Neural-network predictions

ML-r2SCAN meta-GGA run on Sc8Ca3PS4 (Ibam) finished: bulk modulus = 63 GPa
ML-r²SCAN+U+rVV10 run on tetragonal CuZn2O3 (copper zinc oxide) (P4/nmm, no. 129) finished: bulk modulus = 155 GPa
ML-r2SCAN meta-GGA run on rhombohedral ordered Sr3SnTe1.8SeS1.2 (R3m, no. 160) finished: bulk modulus = 40 GPa
ML-r²SCAN+rVV10 run on orthorhombic IrWP (iridium tungsten phosphide) (Pmn2_1, no. 31) finished: bulk modulus = 297 GPa